# Surrogate-model predictions for known or invented materials

## Mg4ZrTaAl [Pmma]
ML-r²SCAN results
second-order elastic constant C33: 125 GPa

## Mg5Al [No. 189]
ML-r²SCAN results
second-order elastic constant C33: 79 GPa